A fitted model's guesses for real and hypothetical materials (not simulated directly).

When C$_{26}$H$_{28}$N$_{6}$ (space group P$\bar{1}$, no. 2) is calculated with ML-r2SCAN+SOC, the r²SCAN bandgap including SOC is 2.95 eV.
When C$_{12}$H$_{16}$K$_{2}$CaN$_{12}$O$_{16}$ (space group C2/m, no. 12) is calculated with ML-r2SCAN+SOC, the r²SCAN bandgap including SOC is 5.23 eV.
When CsNaTe$_{5}$ (space group Cm, no. 8) is calculated with ML-r2SCAN+SOC, the r²SCAN bandgap including SOC is 0.35 eV.
When KBeAlO$_{3}$ (space group P2$_{1}$/m, no. 11) is calculated with ML-r2SCAN+SOC, the r²SCAN bandgap including SOC is 5.44 eV.
When CsLa$_{2}$AgTe$_{4}$ (space group Cmcm, no. 63) is calculated with ML-r2SCAN+SOC, the r²SCAN bandgap including SOC is 1.06 eV.
When MgYAuTe$_{2}$S (space group Cmcm, no. 63) is calculated with ML-r2SCAN+SOC, the r²SCAN bandgap including SOC is 0.71 eV.
When VON (space group Cc, no. 9) is calculated with ML-r2SCAN+SOC, the r²SCAN bandgap including SOC is 1.15 eV.
We ran ML-r2SCAN+SOC on Ca$_{3}$CeTh$_{2}$As$_{6}$ (space group C2/m, no. 12) and found that its r²SCAN bandgap including SOC is 0.57 eV.
We ran ML-r2SCAN+SOC on Pb3SnBr8 (space group R-3m) and found that its r²SCAN bandgap including SOC is 2.02 eV.
We ran ML-r2SCAN+SOC on Sr2LiUIO9 (space group P1) and found that its r²SCAN bandgap including SOC is 2.01 eV.
We ran ML-r2SCAN+SOC on La$_{2}$MoGeO$_{8}$ (space group P2$_{1}$/c, no. 14) and found that its r²SCAN bandgap including SOC is 3.27 eV.
When MgZrRh2Sb2 (space group I-42d) is calculated with ML-r2SCAN+SOC, the r²SCAN bandgap including SOC is 0.51 eV.
When LiAlCl$_{4}$ (space group I$\bar{4}$, no. 82) is calculated with ML-r2SCAN+SOC, the r²SCAN bandgap including SOC is 6.44 eV.
When Sr$_{3}$Mg$_{4}$Zn$_{2}$F$_{18}$ (space group Pmm2, no. 25) is calculated with ML-r2SCAN+SOC, the r²SCAN bandgap including SOC is 6.23 eV.
When rhombohedral RbLi₆SbO₆ (space group R-3m, rhombohedral) is calculated with ML-r2SCAN+SOC, the r²SCAN bandgap including SOC is 3.99 eV.
We ran ML-r2SCAN+SOC on CaYAgTeSe$_{2}$ (space group Cmcm, no. 63) and found that its r²SCAN bandgap including SOC is 1.12 eV.
We ran ML-r2SCAN+SOC on C$_{13}$H$_{9}$FO$_{3}$ (space group P3, no. 143) and found that its r²SCAN bandgap including SOC is 2.84 eV.
When C$_{13}$H$_{11}$ClCuGe$_{3}$ (space group Cmc2$_{1}$, no. 36) is calculated with ML-r2SCAN+SOC, the r²SCAN bandgap including SOC is 1.79 eV.
We ran ML-r2SCAN+SOC on K$_{2}$PtBr$_{2}$F$_{4}$ (space group I4/mmm, no. 139) and found that its r²SCAN bandgap including SOC is 1.83 eV.
We ran ML-r2SCAN+SOC on K$_{2}$In$_{2}$B$_{2}$As$_{4}$O$_{16}$(OH)$_{2}$ (space group P$\bar{1}$, no. 2) and found that its r²SCAN bandgap including SOC is 4.10 eV.
When RbCs$_{2}$Tl$_{3}$I$_{6}$ (space group C2/m, no. 12) is calculated with ML-r2SCAN+SOC, the r²SCAN bandgap including SOC is 3.11 eV.
We ran ML-r2SCAN+SOC on TlGePO$_{6}$ (space group P312, no. 149) and found that its r²SCAN bandgap including SOC is 1.63 eV.
When Ba$_{2}$P$_{2}$O$_{7}$ (space group R$\bar{3}$, no. 148) is calculated with ML-r2SCAN+SOC, the r²SCAN bandgap including SOC is 6.02 eV.
We ran ML-r2SCAN+SOC on KInBrI (space group P4mm, no. 99) and found that its r²SCAN bandgap including SOC is 1.52 eV.